Estimates, from a fitted model

For each compound: ML-estimated formation enthalpy [eV per atom]; ML-estimated bulk modulus [GPa]; ML-estimated melting point T_m [K]; ML-estimated thermal conductivity [W m⁻¹ K⁻¹]
Ca3Ta2BrN5: -1.52 107 1907 3.18
rubidium manganese bromide Rb2MnBr6: -1.41 14.6 745 0.60
B4CCl5.75F0.25O: -0.89 9.0 349 2.46
CaInSiO4F: -3.01 111 1872 3.61
scandium silicide ScSi3: -0.39 102 1342 29.6
lithium zinc selenide Li2ZnSe2: -1.21 43.7 1339 3.14
lutetium tin sulfide Lu2Sn2S7: -1.31 59 1378 1.03
tin tetrachloride (SnCl4): -1.07 8.1 290 1.25